* MnRuIrGa in F-43m: ML-r²SCAN ħω_p 3.6 eV
* Ti12MnAl3 in P-6m2, No. 187: ML-r²SCAN ħω_p 1.9 eV
* AlMn6Ge6 in P-6, No. 174: ML-r²SCAN ħω_p 2.4 eV
* SrCaLaScAs4 in P4/m: ML-r2SCAN+rVV10 ħω_p 2.8 eV
* YAu4Al3 in P4/mmm, No. 123: ML-r²SCAN ħω_p 6.3 eV
* Sr4Ca3Pd2 in C2/m, No. 12: ML-r²SCAN ħω_p 2.4 eV
* CeGaGe in P63/mmc, No. 194: ML-r²SCAN Drude plasma frequency calculated with r2SCAN 1.7 eV
* Fe5Si3 in Pbam, No. 55: ML-r²SCAN ħω_p 2.0 eV